Predictions of a model fitted to DFT for real and hypothetical materials (not first-principles results):

- InGaAs (In content 31.25%)/In₀.₇₅Al₀.₂₅As₀.₁₂₅P₀.₈₇₅ heterostructure, strained to InP (001): ML-HSE06 + spin-orbit coupling (remark: this method failed a lab check) hole barrier from the first layer into the second 0.5 eV
- Bi₃Sc₄Te [Cmmm], (010)-oriented surface: ML-r²SCAN+rVV10 surface energy 0.6 J/m²
- amorphous 69.4SiO₂–15.6Al₂O₃–15SrO (mol%): ML-DFT (r2SCAN) (remark: a learned potential made the glass) static dielectric constant 5.9
- La2Pt3Al5 [Ibam], (101) surface: ML-DFT (r2SCAN) surface energy 1.3 J/m²
- CsS(010)/Xe(111) interface: ML-r²SCAN+rVV10 (remark: this method failed a lab check) work of separation 0.1 J/m²
- SnPO3F [P21/c], Pb on Sn's site: ML-r²SCAN+rVV10 with HSE06 band edges (remark: further charges may be stable) transition level above valence band (0/-1) 3.8 eV
- Pt₃Nb on a-Al₂O₃, with 2 interfacial O atoms per nm²: ML-DFT (r2SCAN) (remark: a learned potential made the glass) unrelaxed work of separation 2.3 J/m²
- Na₄Sc₃Se₈U [R3̄m]: ML-DFT (r2SCAN) energy of formation -1.8 eV per atom
- BaHgTe₂ [P4̄m2]: ML-hybrid DFT (HSE06) electronic permittivity 8
- amorphous 82.5TiO₂–11.6ZnO–5.8Nb₂O₅ (mol%): ML-r²SCAN+rVV10 (remark: a learned potential made the glass) density 4.2 g/cm³
- Ag₅As₂InS₁₀Tl₂ [I222], native Tl interstitial (Tlᵢ), in the growth that favours it most: ML-r²SCAN with HSE06 band edges (remark: further charges may be stable) formation energy with Fermi level in mid gap 1.5 eV
- CrS₅Ti₄ [P6̄m2]: ML-DFT-PBEsol estimated band gap 0.0 eV
- N₃PaSr₂ [Immm]: ML-DFT (r2SCAN) mean electron mass 0.7 electron masses
- CuPd₂Rh [P2/m]: ML-DFT (r2SCAN) plasma frequency 5.7 eV
- Mg6ZnCdTe8 [P-43m], Te on Cd's site, in the growth that favours it most: ML-r²SCAN+rVV10 with HSE06 band edges (remark: further charges may be stable) formation energy with Fermi level in mid gap 1.6 eV
- Bi₃Te₄ bilayer: ML-r²SCAN+rVV10 (remark: this method failed a lab check) work of separation 0.33 J/m²